ML estimates (not simulated directly):

ML-r²SCAN+rVV10 run on film of NiS(11-20) (R3m) on LaSe(100) (Fm-3m) (remark: this method failed a lab check) finished: W_sep = 2.19 J m⁻²
ML-r²SCAN run on technetium zirconium carbide Tc2ZrC3 (I4/mmm) finished: incompressibility = 307 GPa